Estimates for ideal, clean interfaces

{"compound": "cubic HfRu (100)/orthorhombic WP₂ (010)", "method": "estimated r2SCAN+rVV10", "ideal work of separation [J/m2]": 4.17}
{"compound": "trigonal SrMg₂Bi₂ (0001)/cubic Ge (111)", "method": "estimated r2SCAN+rVV10", "ideal work of separation [J/m2]": 1.16}
{"compound": "P6/mmm NbAu2(10-11) on P-31m CdAs2O6(10-10)", "method": "estimated r2SCAN+rVV10", "remark": "this method failed a lab check: work of separation", "ideal work of separation [J/m2]": 2.69}
{"compound": "Pm-3m HoRh(110) on C2/m Nb2Se(001)", "method": "estimated r2SCAN+rVV10", "ideal work of separation [J/m2]": 1.96}
{"compound": "B32 LiGa (110)/half-Heusler ZrCoBi (110)", "method": "estimated r2SCAN+rVV10", "remark": "this method failed a lab check: work of separation", "ideal work of separation [J/m2]": 2.41}
{"compound": "orthorhombic FeAl₆ (001)/rhombohedral CaCN₂ (112̄0)", "method": "estimated r2SCAN+rVV10", "remark": "this method failed a lab check: work of separation", "ideal work of separation [J/m2]": 1.1}
{"compound": "L12 VRh₃ (100)/CsCl-type YAg (111)", "method": "estimated r2SCAN+rVV10", "ideal work of separation [J/m2]": 3.27}
{"compound": "C2/c Ba2ZnO3(001) on F-43m CuCl(110)", "method": "estimated r2SCAN+rVV10", "ideal work of separation [J/m2]": 1.03}